Estimates for ideal, clean interfaces

ML-predicted r²SCAN+rVV10 predicts that Ti₆Ge₅ (011) (Ibam) with a Sm (0001) (P6₃/mmc) overlayer has a W_sep of 2.6 J/m².
ML-predicted r²SCAN+rVV10 gives Co₂Si (100) (Pnma) with a Ti₅Te₄ (100) (I4/m) overlayer a W_sep of 2.7 J/m².
ML-predicted r²SCAN+rVV10 predicts that ScS (100) (Fm3̄m) with a NbGa₃ (101) (I4/mmm) overlayer has a W_sep of 1.4 J/m².
ML-predicted r²SCAN+rVV10 gives C2/m Gd3BiO3(100) on Pnma Sb2S3(100) a W_sep of 0.9 J/m².
ML-predicted r²SCAN+rVV10 predicts that Fm-3m LaTe(100) on Pmmn Ag3Sn(100) has a W_sep of 1.1 J/m².
ML-predicted r²SCAN+rVV10 predicts that Er (101̄0) (P6₃/mmc) with a TaN (101̄0) (P6̄m2) overlayer has a W_sep of 3.6 J/m².
ML-predicted r²SCAN+rVV10 gives Zn (0001)/Al₂SiO₅ (101) (remark: this method failed a lab check: a work of adhesion's change between two substrates) a W_sep of 0.3 J/m².
ML-predicted r²SCAN+rVV10 gives Sn (100) (I4₁/amd) with a ZrPtGe (001) (Pnma) overlayer a W_sep of 2.2 J/m².
ML-predicted r²SCAN+rVV10 predicts that I41/amd WB(001) on Pa-3 CuS2(100) has a W_sep of 1.7 J/m².
ML-predicted r²SCAN+rVV10 gives FeBO₃ (0001) (R3̄c) with a W₂C (010) (Pbcn) overlayer (remark: this method failed a lab check: work of separation) a W_sep of 2.3 J/m².
ML-predicted r²SCAN+rVV10 gives TbNiSb (110) (F4̄3m) with a Co (0001) (P6₃/mmc) overlayer (remark: this method failed a lab check: work of separation) a W_sep of 2.8 J/m².
ML-predicted r²SCAN+rVV10 gives Ta(110) on Y2O3(110) (bixbyite structure) (remark: this method failed a lab check: a work of adhesion's change between two substrates) a W_sep of 1.8 J/m².
ML-predicted r²SCAN+rVV10 gives NbB (010) (Cmcm) with a Hf₂Si (101) (I4/mcm) overlayer a W_sep of 4.4 J/m².
ML-predicted r²SCAN+rVV10 gives HfB₂ (112̄0) (P6/mmm) with a ZrSi₂ (010) (Cmcm) overlayer a W_sep of 4.3 J/m².
ML-predicted r²SCAN+rVV10 predicts that Pm-3m HoTl(111) on Pm-3m PrB6(111) has a W_sep of 2 J/m².
ML-predicted r²SCAN+rVV10 predicts that Pmmn Ag3Sn(100) on P-31m PbSb2O6(11-20) (remark: this method failed a lab check: work of separation) has a W_sep of 1.1 J/m².